Estimated by a model fitted to DFT

Q: What does ML-r2SCAN+rVV10 give for I4/mmm TiH2(101) on P63/m Ti3Se4(10-10)?
A: The ideal work of separation is 1.33 J/m².

Q: What does ML-r2SCAN+rVV10 give for orthorhombic Pd<sub>7</sub>Se<sub>4</sub> (110) on top of trigonal MgO<sub>2</sub>H<sub>2</sub> (0001) (remark: this method failed a lab check: work of separation)?
A: The ideal work of separation is 0.51 J/m².

Q: What does ML-r2SCAN+rVV10 give for bcc Ta (110) on top of monoclinic MoO<sub>2</sub> (100)?
A: The ideal work of separation is 3.51 J/m².

Task: estimate the ML-r2SCAN+rVV10 result for orthorhombic SiS<sub>2</sub> (100) on top of wurtzite-derived Zn<sub>2</sub>PN<sub>3</sub> (100).
Answer: ideal work of separation 0.37 J/m²

Task: estimate the ML-r2SCAN+rVV10 result for rutile IrO<sub>2</sub> (100) on top of cubic CdTe (110) (remark: this method failed a lab check: work of separation).
Answer: ideal work of separation 1.2 J/m²

Task: estimate the ML-r2SCAN+rVV10 result for hexagonal Ru (0001) on top of rhombohedral InF<sub>3</sub> (0001) (remark: this method failed a lab check: work of separation).
Answer: ideal work of separation 1.11 J/m²

Task: estimate the ML-r2SCAN+rVV10 result for trigonal SiTe<sub>2</sub> (0001) on top of cubic TiW (100) [bcc (100)].
Answer: ideal work of separation 3.11 J/m²

Task: estimate the ML-r2SCAN+rVV10 result for TiSi<sub>2</sub> (010) (Cmcm) on top of L21 Co<sub>2</sub>FeAl (100).
Answer: ideal work of separation 4.64 J/m²

Q: What does ML-r2SCAN+rVV10 give for P63/mmc Zr(0001) on Cmcm ZrSi(010)?
A: The ideal work of separation is 3.54 J/m².

Q: What does ML-r2SCAN+rVV10 give for I-42m Cu2CdGeTe4(001) on P-4m2 InGaSb2(001) [zincblende (100)]?
A: The ideal work of separation is 0.76 J/m².

Q: What does ML-r2SCAN+rVV10 give for P63/mmc Ti2AlC(0001) on I4/mcm W5Si3(101)?
A: The ideal work of separation is 4.53 J/m².

Task: estimate the ML-r2SCAN+rVV10 result for hexagonal Be (0001) on top of tetragonal CsN<sub>3</sub> (100) (remark: this method failed a lab check: work of separation).
Answer: ideal work of separation 0.62 J/m²

Q: What does ML-r2SCAN+rVV10 give for cubic ZrN (100) on top of cubic LiCl (100) (remark: this method failed a lab check: work of separation)?
A: The ideal work of separation is 0.56 J/m².

Task: estimate the ML-r2SCAN+rVV10 result for hexagonal Ru (10-10) on top of hexagonal MoN (10-10).
Answer: ideal work of separation 4.42 J/m²

Task: estimate the ML-r2SCAN+rVV10 result for rhombohedral NiS (02-21) on top of hexagonal TiSe (10-10).
Answer: ideal work of separation 1.52 J/m²

Task: estimate the ML-r2SCAN+rVV10 result for cubic GeTe (100) on top of tetragonal AgAlSe<sub>2</sub> (101).
Answer: ideal work of separation 0.42 J/m²

Q: What does ML-r2SCAN+rVV10 give for cubic Sc<sub>3</sub>InN (110) on top of tetragonal CuInS<sub>2</sub> (110) (remark: this method failed a lab check: work of separation)?
A: The ideal work of separation is 2.08 J/m².

Task: estimate the ML-r2SCAN+rVV10 result for Cmc21 WP2(021) on I-42d CuGaS2(101) (remark: this method failed a lab check: work of separation).
Answer: ideal work of separation 0.88 J/m²

Task: estimate the ML-r2SCAN+rVV10 result for tetragonal Ti<sub>3</sub>Ge (110) on top of cubic Fe (110).
Answer: ideal work of separation 4.02 J/m²

Q: What does ML-r2SCAN+rVV10 give for Be(0001) on LiYF4(101) (scheelite structure) (remark: this method failed a lab check: a work of adhesion's change between two substrates)?
A: The ideal work of separation is 0.49 J/m².

Q: What does ML-r2SCAN+rVV10 give for cubic GeTe (111) on top of hexagonal SrCuAs (10-12)?
A: The ideal work of separation is 0.87 J/m².

Q: What does ML-r2SCAN+rVV10 give for P-4m2 AlInP2(001) [zincblende (100)] on Pmna PdP2O6(010)?
A: The ideal work of separation is 0.65 J/m².

Task: estimate the ML-r2SCAN+rVV10 result for orthorhombic YCuS<sub>2</sub> (100) on top of cubic Ge (100).
Answer: ideal work of separation 0.89 J/m²

Task: estimate the ML-r2SCAN+rVV10 result for Fd-3m NdMg2(111) on P63/mmc Tl(10-11).
Answer: ideal work of separation 1.52 J/m²